Estimates for ideal, clean interfaces

I41/amd YSi2(001) on I4/mcm CsN3(100)
functional: ML-predicted r²SCAN+rVV10
remark: this method failed a lab check: work of separation
interface separation energy: 0.39 J/m2